Approximate values from a learned model for possibly hypothetical materials

1. HgxCd1−xS (x = 0.4375)/In0.4375Al0.1875Ga0.375As interface grown on InP(001): ML-HSE06 + SOC predicted bandgap of In0.4375Al0.1875Ga0.375As 0.93 eV
2. Si1−xGex (x = 0.75)/Si0.8125Ge0.15625Sn0.03125 interface grown on Si0.75Ge0.25(001): ML-HSE06 + SOC predicted bandgap of Si0.8125Ge0.15625Sn0.03125 0.96 eV
3. Si0.40625Ge0.5Sn0.09375/Si on In0.125Ga0.875As(110): ML-HSE06 + SOC predicted bandgap of Si 0.75 eV
4. AlxGa1−xAs (x = 0.3125)/In0.5Al0.3125Ga0.1875As0.8125P0.1875 interface grown on GaAs(110): ML-HSE06 + SOC predicted bandgap of In0.5Al0.3125Ga0.1875As0.8125P0.1875 1.37 eV
5. GaAs1−xSbx (x = 0.625)/ZnS1−xSex (x = 0.75) interface grown on Ge(001): ML-HSE06 + SOC predicted bandgap of ZnS0.25Se0.75 2.35 eV
6. AlxGa1−xAs (x = 0.75)/In0.0625Ga0.9375As0.875Sb0.125 interface grown on Ge(110): ML-HSE06 + SOC predicted bandgap of In0.0625Ga0.9375As0.875Sb0.125 0.96 eV
7. Si0.875Ge0.0625Sn0.0625/Si0.40625Ge0.59375 on GaAs(001): ML-HSE06 + SOC predicted bandgap of Si0.40625Ge0.59375 0.88 eV
8. InxGa1−xAs (x = 0.375)/In0.1875Al0.8125As0.625Sb0.375 interface grown on InAs0.3125Sb0.6875(001): ML-HSE06 + SOC predicted bandgap of In0.1875Al0.8125As0.625Sb0.375 0.637 eV